Machine-learning estimates, not calculations

According to ML-estimated HSE06, the F_O-P_O pair in θ-Al2O3 has a defect-pair binding energy for F_O(-1) + P_O(-1) → F_O–P_O(-2) of 0.54 eV.
According to ML-HSE06, carbon on the oxygen site beside beryllium in place of one hafnium atom in polar orthorhombic HfO2 has a defect-pair binding energy for Be_Hf(-2) + C_O(-2) → Be_Hf–C_O(-4) of -0.68 eV.
At the estimated HSE06 level, a Cr atom at an interstitial site beside N replacing a C atom in 4H-SiC shows a binding energy (positive if they attract) (N_C(+1) + Cr_i(-1) → N_C–Cr_i(0)) of 1.09 eV.
According to ML-estimated HSE06, a complex of an As_B substitution and a Cl interstitial in c-BAs has a binding energy for As_B(+1) + Cl_i(0) → As_B–Cl_i(+1) of 1.23 eV.
At the ML-HSE06 level, a complex of Sb on the Si site and a Cr atom at an interstitial site in silicon shows a binding energy (positive if they attract) (Fermi level at the valence band's top) of -0.36 eV.
According to ML-estimated HSE06, the V_O defect as a nearest neighbour of a vacancy left by a missing O atom in monoclinic ZrO2 has an energy gain upon v_O(-1) + v_O(0) → v_O–v_O(-1) of 0.3 eV.
According to ML-predicted HSE06, the Nb_Zn-S_O complex in wurtzite ZnO has a pair binding energy (Nb_Zn(+2) + S_O(0) → Nb_Zn–S_O(+2)) of -0.03 eV.
At the ML-estimated HSE06 level, the Sc_Zr-Fe_i pair in Hf0.5Zr0.5O2 in hafnia's polar orthorhombic form, with Hf and Zr in alternate (001) planes shows a reaction energy gain for Sc_Zr(-1) + Fe_i(+4) → Sc_Zr–Fe_i(+3) of 1.17 eV.
According to surrogate HSE06, S occupying one N site in the first coordination shell of the Li interstitial in β-Si3N4 (P63/m) has an energy gain upon S_N(-1) + Li_i(-1) → S_N–Li_i(-2) of 1.18 eV.
At the surrogate HSE06 level, Ge on In's site next to N on O's site in InGaZnO4 (P2/m) (an ordered alloy) shows an energy lowering upon pairing, Ge_In(+1) + N_O(+4) → Ge_In–N_O(+5) of -1.14 eV.
According to ML-HSE06, Si on Ge's site next to interstitial Na in Ge-I has a binding energy for E_F pinned at the conduction band's bottom of -0.01 eV.
At the ML-predicted HSE06 level, Ni in place of one Si atom next to a C_i interstitial in orthorhombic Si2N2O shows a binding energy for Ni_Si(-2) + C_i(-2) → Ni_Si–C_i(-4) of -1.09 eV.